crystal, symmetry, functional, E_surf [J/m2]
(131)-oriented CaBi2O4 surface, C2/m, ML-r2SCAN, 0.34
(111)-oriented ZnRb2GeTe4 surface, Fddd, ML-r²SCAN+rVV10, 0.22
(101)-oriented Zn3CaS4 surface, P-421m, ML-r2SCAN, 0.49
(001)-oriented PtPdRh2 surface, P4mm, ML-r2SCAN, 1.99
(100)-oriented Ga2Co4ZnCa surface, P4/mmm, ML-PBEsol, 1.41
(311)-oriented ScNaK2F6 surface, Fm-3m, ML-r²SCAN+rVV10, 0.62
(001)-oriented BaSi4O9 surface, Pmmn, ML-r2SCAN, 1.29
(110)-oriented ordered CdSe0.75S0.25 surface, P-43m, ML-r2SCAN, 0.40